ML estimates (not first-principles results)

We ran ML-r²SCAN+rVV10 on CaSi₃S₂ (R3̄m, rhombohedral) and found that its m_h* is 0.51 m₀.

We ran an ML model of the study of adsorption in HSE06+D4 (starting from r²SCAN's structures) on a (010)-oriented surface of Zr₅MgN₆ (C2/m, monoclinic) and found that its ΔE_ads of H (HSE06-D4) is -0.59 eV.

We ran ML-DFT (r2SCAN) on Al₆Ca₂O₁₁ (P4₂/mnm, tetragonal) and found that its low-frequency dielectric constant is 11.1.

We ran ML-r²SCAN+rVV10 on Cu2GeSe3 (Cc) and found that its mean linear CTE at 300 K is 10.8 ppm/K.

When double-layer NiPSe is calculated with ML-r²SCAN+rVV10 (remark: this method failed a lab check), the work of adhesion (W_ad) is 0.433 J m-2.

We ran an ML model of a dielectric-dependent hybrid+SOC on the interface of PbSnO₃ with BiAl₀.₅Sc₀.₅O₃, (001) orientation, at the in-plane lattice constant of GdScO₃ (remark: this method failed a lab check) and found that its valence-band edge of the first layer above that of the second layer is -0.03 eV.

We ran ML-DFT (r2SCAN) on HfIn4Ag2Sn (Cmme) and found that its bulk modulus B_0 is 74 GPa.

We ran ML-DFT (r2SCAN) on a (001)-oriented surface of ThWGe₃ (Fmmm, orthorhombic) and found that its work function is 3.75 eV.

We ran ML-hybrid DFT (HSE06) on lithium aluminum oxide (R3̄m, rhombohedral) and found that its estimated bandgap is 8.54 eV.

When ordered Li₃LaSb₀.₂₅As₁.₇₅ (P1, triclinic) is calculated with ML-hybrid DFT (HSE06), the optical permittivity ε_opt is 9.5.

We ran ML-r²SCAN+rVV10 on La₂SiO₅(100) covered by CuAu(101) (remark: this method failed a lab check) and found that its separation work is 0.89 J m-2.

We ran ML-r²SCAN+rVV10 with HSE06 band edges on an Al dopant on a Mg site in ordered MgTe₀.₅Se₀.₅ (I4̄2d, tetragonal) (remark: further charges may be stable) and found that its (+/0) charge transition level above the VBM is 2.93 eV.

When zinc tungsten lanthanum oxide glass (Zn₀.₄₃W₀.₂₉La₀.₂₈O₁.₇₂) is calculated with ML-r²SCAN+rVV10 (remark: a learned potential made the glass), the density (d) is 6.34 g/cc.

When FeB2O4 (I41/a) is calculated with ML-r²SCAN+U, the mean linear CTE at 300 K is 6.9 ppm/K.

We ran ML-r²SCAN+rVV10 with HSE06 band edges on ML BiOBr in contact with As(011̄2) (remark: this method failed a lab check) and found that its n-type barrier height is -0.21 eV.

We ran ML-hybrid DFT (HSE06) on Y7AlW8O32 (P1) and found that its optical permittivity ε_opt is 4.62.

We ran ML-DFT (r2SCAN) on copper selenate (Cmcm, orthorhombic) (remark: without LO-TO splitting) and found that its top zone-centre optical mode is 916 1/cm.

When Ga₂K₂P₂S₉ (C2/m, monoclinic) (at 300 kelvin) is calculated with ML-DFT (r2SCAN), the κ_lat without phonon-isotope scattering is 0.53 W/(m K).

We ran ML-r²SCAN+rVV10 on Se₃₁H₁₆BF₁₃N₂ (P1, triclinic) and found that its m_h* is 4.9 m₀.

We ran ML-r²SCAN+rVV10 on lithium dichromate (C2/m, monoclinic) and found that its m_h* is 4.3 m₀.

When a (110)-oriented surface of beta-hafnium is calculated with ML-RPBE, the DFT (RPBE) adsorption energy for N* is -2.86 eV.

When Pt(111) on PbWO4(001) (scheelite structure) is calculated with ML-r²SCAN+rVV10 (remark: this method failed a lab check), the separation work is 0.77 J m-2.

We ran ML-r²SCAN+rVV10 with HSE06 band edges on a film of FeCo(110) [Pm3̄m] on La₂O₂Te(103) [I4/mmm] (remark: this method failed a lab check) and found that its n-type barrier height is 1.26 eV.

We ran ML-r²SCAN+rVV10 on OsAsSe (P21/c) and found that its m_h* is 1.01 m₀.